Surrogate-model predictions

Q: What does ML-HSE06 hybrid DFT give for Se$_{O}$–Zr$_{Hf}$ in HfO$_2$ [Pca2$_1$, #29]?
A: The binding energy (positive if they attract) (Se_O(+4) + Zr_Hf(0) → Se_O–Zr_Hf(+4)) is 0.08 eV.

Task: estimate the ML-HSE06 hybrid DFT result for Mg$_{C}$–N$_{i}$ in 4H-SiC.
Answer: binding energy (positive if they attract) (Fermi level at the conduction band's bottom) -0.52 eV